Estimates, from a fitted model

# ML-estimated band gap [electronvolts]; ML-estimated melting temperature [K]; ML-estimated volume per atom [Å³/atom]
B5KNa2O15Zn6 2.8 1300 12.3
Nb1.8Ta0.2Tl3CuSe12 0.8 910 26
Zr2V2O9 3.2 1900 14.7
YHo2Ag3GeS8 2.2 1400 21
Ag0.05Cu0.95F2 3.4 970 11.7
BaLa2MgO5 5.0 2100 15.3
Cs1.85K0.15HgGe3S8 2.9 900 28
Cl3O6TlYb2 2.7 1000 17.7
As0.99P0.01I3 2.4 370 40
Mo0.6Sn0.4S2 1.3 1200 20
BrEu3Mo4S16 1.4 1200 23
Sr2Rh5ClO9 1.5 1700 13.2
Bi12Ge0.9Si0.1O20 3.2 1200 15.8
AgBCdO3 2.8 1300 12.5
Dy1.9Tm0.1O2S 4.4 2400 16.5
InSe8V4 0.18 1400 21
BiNaO6Te2 3.3 1000 16.0
Li18In4Sb3As9O9 1.2 1100 15.5
MoO11Pb2S3 3.5 850 14.1
Cl3F2Gd4 0.75 1300 23
CaGa2Te4 (Fddd) 1.0 1100 31
Na0.94Ag0.06InS2 2.7 1200 21
AlFeLa2O6 2.4 2100 11.6
ZrTa0.85Nb0.15N3 1.6 2300 11.2
Cs1.4Na0.6In2SiS6 (Cc, no. 9) 3.3 1100 28
CaCl4Rb2 7.7 990 33
CsSn0.1Ge0.9Br3 2.4 690 36
Cd3Cl6HfSe2 3.1 900 26
CsPbBr0.62Cl2.38 2.8 800 35
Zn8O7S (F-43m) 2.9 1900 12.9
Na2Ge2Si2O9 5.8 1500 10.9
LiSbSe3Sr (P21/c, no. 14) 1.6 1000 26